Machine-learning estimates, not calculations

Task: estimate the ML-predicted HSE06 result for the Be_Si-In_Si complex in 3C-SiC.
Answer: energy lowering upon pairing, Be_Si(-2) + In_Si(-1) → Be_Si–In_Si(-3) -0.9 eV

Task: estimate the ML-estimated HSE06 result for Ga on the O site paired with Ga replacing a Zr atom in monoclinic ZrO2.
Answer: binding energy of the +4 complex 2.45 eV

Q: What does ML-predicted HSE06 give for a nearest-neighbor pair of a nitrogen atom at an interstitial site and a phosphorus atom occupying an oxygen site in α-quartz SiO2?
A: The binding energy (positive if they attract) (P_O(-1) + N_i(-1) → P_O–N_i(-2)) is -0.4 eV.

Task: estimate the ML-DFT-HSE06 result for interstitial vanadium diffusion in monoclinic HfO2 (q = 0).
Answer: migration barrier 2.61 eV

Q: What does estimated HSE06 give for a complex of Sn at a Ga site and interstitial Na in alpha-GaN (remark: shallow levels aren't counted)?
A: The ε(+2/0) referenced to the valence band edge is 3.08 eV.

Q: What does surrogate HSE06 give for a nearest-neighbor pair of C substituting for O and As at an Al site in α-Al2O3?
A: The pair binding energy for a Fermi level at the conduction band's bottom is -0.34 eV.

Task: estimate the ML-predicted HSE06 result for La on the W sublattice immediately neighbouring an extra Cu atom between lattice sites in 2H-WSe2.
Answer: Fermi-level-dependent binding energy at the conduction band's bottom 0.81 eV

Q: What does ML-estimated HSE06 give for a nearest-neighbor pair of interstitial Ni and a N atom occupying an O site in wurtzite ZnO?
A: The fixed-charge binding energy (q = +2) is 0.49 eV.

Q: What does ML-HSE06 give for Al on Sn's site next to Cl on O's site in rutile SnO2?
A: The neutral binding energy is 3.19 eV.

Task: estimate the ML-HSE06 result for the W_In substitutional defect immediately neighbouring interstitial Fe in bixbyite In2O3 (space group Ia-3).
Answer: binding energy of the neutral pair 0.28 eV

Q: What does surrogate HSE06 give for Sc at a site normally held by Ga paired with Nb at a site normally held by Ga at nearest-neighbour distance in zinc-blende GaP (space group F-43m) (remark: shallow levels aren't counted)?
A: The location of ε(0/-1) above the valence band edge is 2.1 eV.

Task: estimate the ML-HSE06 result for a complex of interstitial Fe and a Li_i interstitial in c-Si.
Answer: binding energy (positive if they attract) (between neutral defects) 0.17 eV

Task: estimate the ML-estimated HSE06 result for Te substituting for Ge adjacent to interstitial H in diamond-cubic Ge.
Answer: neutral-state association energy 1.82 eV

Task: estimate the estimated HSE06 result for calcium at a zirconium site next to tungsten replacing a hafnium atom in Hf0.5Zr0.5O2 in hafnia's polar orthorhombic form, with Hf and Zr in alternate (001) planes (remark: shallow levels aren't counted).
Answer: thermodynamic charge transition level (-5/-6) from the valence band 5.56 eV

Task: estimate the ML-estimated HSE06 result for I substituting O and migrating via a O vacancy, q = +3 in TiO2 (space group P42/mnm) (rutile).
Answer: migration barrier 2.16 eV

Task: estimate the ML-HSE06 result for a complex of substitutional Ca on the Mg sublattice and a Li atom occupying a Mg site in rock-salt MgO (remark: shallow levels aren't counted).
Answer: ε(0/-1) above the valence band maximum 0.66 eV

Q: What does surrogate HSE06 give for Fe on Al's site next to interstitial Mn in wurtzite AlN?
A: The binding energy (positive if they attract) (Fermi level at the conduction band's bottom) is 0.83 eV.

Q: What does estimated HSE06 give for a nearest-neighbor pair of rhenium in place of one molybdenum atom and rhenium in place of one molybdenum atom in bulk 2H-MoS2?
A: The energy released by the reaction Re_Mo(0) + Re_Mo(+1) → Re_Mo–Re_Mo(+1) is 0.03 eV.

Task: estimate the surrogate r2SCAN result for the Br interstitial [+1] in LiTaO3 (rhombohedral).
Answer: rate-limiting migration barrier 1.05 eV

Task: estimate the ML-predicted HSE06 result for a complex of chlorine in place of one arsenic atom and a Fe_i interstitial in ZB GaAs.
Answer: binding energy associated with Cl_As(0) + Fe_i(0) → Cl_As–Fe_i(0) 0.51 eV

Q: What does ML-HSE06 give for a nearest-neighbor pair of W in place of one Ga atom and Se on the O site in beta-Ga2O3?
A: The neutral-state association energy is 0.18 eV.

Task: estimate the estimated HSE06 result for a nearest-neighbor pair of K at a Zn site and Al replacing a Zn atom in zinc-blende ZnS.
Answer: binding energy (positive if they attract) (Fermi level at the valence band's top) 0.17 eV

Q: What does ML-estimated r2SCAN give for Sb(i) with charge +1 in LaAlO3 (space group R-3c) (rhombohedral)?
A: The migration barrier is 1.11 eV.

Task: estimate the ML-predicted HSE06 result for B on C's site next to Zn on C's site in diamond.
Answer: binding energy (positive if they attract) (B_C(-1) + Zn_C(-2) → B_C–Zn_C(-3)) -3.69 eV